# Properties predicted by machine learning for possibly hypothetical materials (not calculations)

When monoclinic Mn5SiSe5 in C2/m, #12 is calculated with ML-r2SCAN meta-GGA, the G is 29.9 GPa. When triclinic KF5 in P1, #1 is calculated with ML-r2SCAN meta-GGA, the electronic part of the relative permittivity at the r²SCAN level is 2.43. When the Ti2CCl2/single-layer WSSe (S side down) junction is calculated with ML-r2SCAN+rVV10 with HSE06 band edges (remark: this method failed a lab check), the n-type SBH is 0.72 eV. We ran an ML model of a dielectric-dependent hybrid+SOC on β-AlGaO3/β-Al0.25In0.5Ga1.25O3 on β-Ga2O3(001) (remark: this method failed a lab check) and found that its valence-band edge of β-AlGaO3 above that of β-Al0.25In0.5Ga1.25O3 is -0.30 eV. When monoclinic Mn2Ga4O9 in C2/c, #15 is calculated with ML-r2SCAN+U, the conduction-band effective mass is 6.2 m0. When amorphous Si30.9Ca5.9O54.4N8.9 is calculated with ML-r2SCAN+rVV10 (remark: a learned potential made the glass), the Young's modulus (Y) is 83 GPa. When orthorhombic Sr2Pt4AuGe3 in Pcca, #54 is calculated with ML-r2SCAN meta-GGA, the bulk elastic modulus is 111 GPa. We ran ML-r2SCAN with HSE06 band edges on Ti5Sn3 on AlN(0001) (remark: this method failed a lab check) and found that its n-type SBH is 2.16 eV.